Surrogate-model predictions

We ran ML-estimated r2SCAN+rVV10 on F4̄3m BN (110) with a P2/c ZnWO₄ (110) overlayer and found that its work of separation W_sep is 0.8 J m-2. We ran ML-estimated r2SCAN+rVV10 on P6₃/mmc NbSe₂ (0001) with a Fd3̄m TiW (111) [bcc (111)] overlayer and found that its work of separation W_sep is 2.8 J m-2. When P4/nmm PbClF (001) with a P6/mmm BaAg₅ (101̄0) overlayer is calculated with ML-estimated r2SCAN+rVV10 (remark: this method failed a lab check: work of separation), the work of separation W_sep is 0.9 J m-2. When Pbcn MgTe₂O₅ (010) with a R3̄m CdCN₂ (112̄0) overlayer is calculated with ML-estimated r2SCAN+rVV10, the work of separation W_sep is 0.9 J m-2. When P6₃22 BaAl₂O₄ (0001) with a P6₃mc BeO (101̄0) overlayer is calculated with ML-estimated r2SCAN+rVV10, the work of separation W_sep is 2.1 J m-2. We ran ML-estimated r2SCAN+rVV10 on Pm3̄n Nb₃Ge (110) with a Fm3̄m Al (111) overlayer and found that its work of separation W_sep is 4.2 J m-2. We ran ML-estimated r2SCAN+rVV10 on R3̄c LaAlO₃ (101̄4) with a C2/m AlNbO₄ (110) overlayer and found that its work of separation W_sep is 1.9 J m-2. We ran ML-estimated r2SCAN+rVV10 on P4/mmm MnAl (001) with a Pnma NiSi (001) overlayer and found that its work of separation W_sep is 3.7 J m-2. When P4̄2₁m BaTe₃ (001) with a Fm3̄m Al (100) overlayer is calculated with ML-estimated r2SCAN+rVV10 (remark: this method failed a lab check: work of separation), the work of separation W_sep is 1 J m-2. We ran ML-estimated r2SCAN+rVV10 on Pnma SrSnO₃ (010) with an I4₁/amd BaCu₂O₂ (001) overlayer and found that its work of separation W_sep is 2.6 J m-2. When Imm2 Cu2SnTe3(010) on R-3m RbTmS2(10-14) is calculated with ML-estimated r2SCAN+rVV10 (remark: this method failed a lab check: work of separation), the work of separation W_sep is 0.4 J m-2. We ran ML-estimated r2SCAN+rVV10 on P6̄m2 WN (101̄0) with a Fm3̄m Au (111) overlayer and found that its work of separation W_sep is 1 J m-2. We ran ML-estimated r2SCAN+rVV10 on Pm3̄m BaZrO₃ (100) with an I4̄ Cu₂ZnSnSe₄ (100) overlayer and found that its work of separation W_sep is 0.4 J m-2. We ran ML-estimated r2SCAN+rVV10 on Fddd Sc2S3(001) on R-3m KLuS2(10-11) and found that its work of separation W_sep is 0.5 J m-2. When Pnma ZrPtGe (101) with a Fm3̄m Au (111) overlayer is calculated with ML-estimated r2SCAN+rVV10, the work of separation W_sep is 2.6 J m-2. When Pnma GeSe (100) with an Immm Na₂PtO₂ (001) overlayer is calculated with ML-estimated r2SCAN+rVV10, the work of separation W_sep is 0.5 J m-2. When P6₃/mmc MoSe₂ (0001) with a P4/nmm ThOS (001) overlayer is calculated with ML-estimated r2SCAN+rVV10, the work of separation W_sep is 0.3 J m-2. When F4̄3m CdSe (110) with an I4̄3m Pd₁₆S₇ (110) overlayer is calculated with ML-estimated r2SCAN+rVV10 (remark: this method failed a lab check: work of separation), the work of separation W_sep is 1.3 J m-2. When R3̄m KBiS₂ (101̄4) with a Pm3̄n W (110) overlayer is calculated with ML-estimated r2SCAN+rVV10 (remark: this method failed a lab check: work of separation), the work of separation W_sep is 3 J m-2. We ran ML-estimated r2SCAN+rVV10 on Cmcm TiSi₂ (010) with a Fm3̄m Cu (100) overlayer and found that its work of separation W_sep is 4.1 J m-2. We ran ML-estimated r2SCAN+rVV10 on Pm3̄m ScPd₃ (110) with a Fm3̄m AcH₂ (111) overlayer and found that its work of separation W_sep is 2.6 J m-2. When Fdd2 Y₃Ge₅ (010) with a P6₃/mmc Nb₂GaC (0001) overlayer is calculated with ML-estimated r2SCAN+rVV10, the work of separation W_sep is 3.2 J m-2. We ran ML-estimated r2SCAN+rVV10 on Pnma YAlO₃ (100) with an I4̄3d Bi₄Si₃O₁₂ (110) overlayer and found that its work of separation W_sep is 1.4 J m-2. When Pm-3m Ti3AlC(100) on P63/mmc Co(0001) is calculated with ML-estimated r2SCAN+rVV10, the work of separation W_sep is 4.2 J m-2.